Estimated by a model fitted to DFT

ML-HSE gives a defect pair of an interstitial Ni atom and an interstitial Na atom in hexagonal GeO2 (remark: shallow levels aren't counted) a transition level above valence band (+2/+1) of 1.97 eV.
estimated HSE predicts that a defect pair of Te incorporated on the O sublattice and Si incorporated on the Al sublattice in α-Al2O3 (#167) (remark: shallow levels aren't counted) has a transition level above valence band (-1/-2) of 7.68 eV.
ML-HSE gives a defect pair of Y incorporated on the Hf sublattice and Te incorporated on the O sublattice in monoclinic HfO2 (#14) (remark: shallow levels aren't counted) a transition level above valence band (+1/-1) of 2.29 eV.
ML-predicted HSE gives a defect pair of an interstitial Mn atom and Br incorporated on the N sublattice in α-GaN (remark: shallow levels aren't counted) a transition level above valence band (+3/+2) of 1.27 eV.
surrogate HSE predicts that a defect pair of an interstitial Na atom and P incorporated on the Zr sublattice in monoclinic ZrO2 (remark: shallow levels aren't counted) has a transition level above valence band (0/-2) of 4.55 eV.
ML-estimated HSE predicts that a defect pair of a Se substitutional and a Pd substitutional in Si-I (remark: shallow levels aren't counted) has a transition level above valence band (+1/0) of 0.71 eV.